crystal; space group; case; functional; remark; result
Au(001) on Bi₂O₃(1̄01) (bismite structure); -; -; ML-r2SCAN+rVV10 with HSE06 band edges; -; Schottky barrier to the conduction band 1.91 eV
Os in Mo at 600 K; -; -; ML-r2SCAN meta-GGA; -; GB segregation free energy -0.90 eV
Al₀.₆₈₇₅In₀.₃₁₂₅N/Al₀.₈₇₅In₀.₁₂₅N heterostructure (substrate: AlN(0001)); -; -; ML-HSE06+SOC; this method failed a lab check; valence band offset ΔEv (positive if lower in In₀.₁₂₅Al₀.₈₇₅N) 0.51 eV
Pt₈Sn₆In₂Zr₃La; I4̄2d; -; ML-MS2; -; E_f -0.86 eV per atom
a-Ge₀.₂₉P₀.₁Se₀.₆₁; -; -; ML-r2SCAN+rVV10; a learned potential made the glass; density ρ 4.08 g/cm^3
amorphous Al₂O₃/Au₃Mo interface; -; -; ML-r2SCAN meta-GGA; "a learned potential made the glass; this method failed a lab check"; effective gate work function φm,eff 4.75 eV
Ti3TaCo8; R3m; -; ML-r2SCAN meta-GGA; -; free-carrier plasma frequency 2.74 eV
Ni₂Zr₃LiN; Fd3̄m; -; ML-r2SCAN meta-GGA; -; predicted energy band gap 0.00 eV
Be3RuO5; Pmm2; -; ML-r2SCAN meta-GGA; -; E_f -2.29 eV per atom
Bi₃Au₂TiNa₃; P6̄2m; -; ML-r2SCAN meta-GGA; -; elastic shear modulus 18.2 GPa
a-Ge₀.₁₅As₀.₂₆Se₀.₂S₀.₃₉; -; -; ML-r2SCAN+D3; a learned potential made the glass; per-atom formation energy -0.12 eV per atom
BeBi₂S₄; P2₁/c; missing Be atom; ML-r2SCAN with HSE06 band edges; further charges may be stable; E(0/1-) - E_VBM 0.67 eV
amorphous Si26V19Ga6Se49; -; -; ML-HSE06 hybrid DFT; a learned potential made the glass; predicted band gap Eg excluding band-tail states 2.44 eV
Al₄In₄PdCo₂Hf; Cmc2₁; -; ML-r2SCAN meta-GGA; -; E_f -0.31 eV per atom
KNb₀.₂₅Ta₀.₇₅O₃/KNb₀.₇₅Ta₀.₂₅O₃ heterostructure (substrate: SrTiO₃(001)); -; -; an ML model of a dielectric-dependent hybrid+SOC; this method failed a lab check; valence band offset ΔEv (positive if lower in KTa₀.₂₅Nb₀.₇₅O₃) -0.09 eV
Co₃Lu; Pm3̄m; (110) slab; ML-r2SCAN meta-GGA; -; Ead of H using r²SCAN -0.82 eV
Ga₂HgSiAs₄; I4̄; at 300 K; ML-r2SCAN+rVV10; -; lattice contribution to thermal conductivity in the isotopically pure limit 4.8 W/m·K
KTa0.25Sb0.75O3/CaTiO3 on YScO3(001); -; -; an ML model of a dielectric-dependent hybrid+SOC; this method failed a lab check; valence band offset ΔEv (positive if lower in CaTiO₃) -0.71 eV
NbCoF₆; P1̄; (212) slab, from the bulk band edges; ML-r2SCAN+U; -; ionisation energy 5.52 eV
GaP₀.₆₈₇₅As₀.₃₁₂₅/AlP₀.₈₇₅As₀.₁₂₅ heterostructure (substrate: GaAs(001)); -; -; ML-HSE06+SOC; this method failed a lab check; conduction band offset ΔEc (positive if lower in GaAs₀.₃₁₂₅P₀.₆₈₇₅) -0.46 eV
PbTiO₃/Na₀.₅K₀.₅NbO₃ heterostructure (substrate: K₀.₅Ag₀.₅Ta₀.₅Nb₀.₅O₃(001)); -; -; an ML model of a dielectric-dependent hybrid+SOC; this method failed a lab check; valence band offset ΔEv (positive if lower in K₀.₅Na₀.₅NbO₃) 1.01 eV
Co2SbAs; Pmmn; -; ML-HSE06 hybrid DFT; -; predicted energy band gap 0.00 eV
Al2P2C3; Pnnm; -; ML-r2SCAN meta-GGA; -; E_f -0.12 eV per atom
hafnia (HfO₂); P2₁/c; Nb-on-Hf substitution; ML-r2SCAN meta-GGA; further charges may be stable; E(1+/0) - E_VBM 3.59 eV